Read every value below as a machine-learned estimate of what the stated method would give, not as a calculation or measurement. Some random noise has been added.

The predicted dopant segregation energy for a single nickel interstitial at the plane of contact between a-Sc0.8Y0.2O1.5 and Si(001) (remark: an idealized interface; a learned potential made the glass), using ML-predicted r²SCAN, is -0.16 eV.
For reference, the ML-predicted HSE06 interstitial trapping energy (energy before capture minus energy after, neutral charge states throughout) for the complex formed when one carbon atom in an interstitial position joins the vacancy-centred C2V cluster in diamond-cubic Ge (Fd-3m) is 4.99 eV.
Our ML-predicted r²SCAN estimate of the segregation energy (energy change on moving the dopant from inside the semiconductor to its most stable interface site) for an interface between Sc5Si3 (Mn5Si3 type) and Ge(001) containing the Mn_i defect (remark: an idealized interface) is -3.0 eV.
Note on the molybdenum interstitial held at the Te3V cluster in diamond-cubic Ge (Fd-3m) (remark: all defects neutral): interstitial-to-cluster binding energy with ML-predicted HSE06 is 1.5 eV.
For Sc on the Ge site neighboring Fe on the Ge site in zinc-blende Si0.5Ge0.5 (long-range-ordered alloy), the ML-predicted HSE06 binding energy (positive if they attract) (between neutral defects) is 0.9 eV.
Within the ML-predicted r²SCAN approximation, the segregation energy per atom (most stable interface position minus a position inside the semiconductor) for the WP2 (relaxed from COD 1537273)/Si(111) interface with one platinum atom in an interstitial position (remark: an idealized interface) takes the value -1.8 eV.
We consider TiC(110) covered first with hydrogen impurities at 8.8e14 cm⁻² and then with NiAl(110) (remark: not checked against measurements), for which the ML-predicted r²SCAN relaxed separation energy per unit area is 1.7 J/m2.
Entry for the Nb(110)/NaCl(110) interface with 4.6 atoms/nm² of zirconium (remark: this method failed a lab check: a work of adhesion's change between two substrates): ML-predicted r²SCAN+rVV10 relaxed film-substrate work of separation = 0.8 J/m2.
If ML-predicted HSE06 is used for the Fe_Si–Se_Si center in diamond cubic Si (Fd-3m), the resulting complex binding energy (isolated defects minus complex) for neutral pair from neutral constituents is 2.1 eV.
For the V3Pd/Si(111) interface with an interstitial boron atom (remark: an idealized interface), the segregation energy (best interface site versus semiconductor bulk, negative values favour pile-up) expected from ML-predicted r²SCAN is about -3.43 eV.
The association energy for neutral pair from neutral constituents (> 0 is attractive) obtained with ML-predicted HSE06 for a complex of a substitutional Ta impurity and an interstitial Li atom in α-germanium is about 0.3 eV.
Note that the ML-predicted r²SCAN segregation energy (minimum dopant energy over interface sites minus its energy within the semiconductor) for the N_Si substitutional defect at the interface of SiGe(001) with an overlayer of CaGe (remark: an idealized interface) is -0.71 eV.
Modelling the Li-Ru pair (Li_Si–Ru_Si) in 4H-SiC with ML-predicted HSE06, one finds that the E_bind (neutral defects, energy released on pairing) is 1.19 eV.
Question: For As on C's site next to Sb on C's site in 4H-SiC (P63mc), what is the binding energy Eb for neutral pair from neutral constituents (positive means attraction) in ML-predicted HSE06? Answer: 0.15 eV.
In the case of TiAl(101) on TaN-terminated Ta2N(11-21) with nitrogen at 0.88 monolayer coverage between them (remark: this method has passed no lab check, and failed one on pairs that react), the relaxed interfacial work of separation from ML-predicted r²SCAN+rVV10 is 3.1 J/m2.
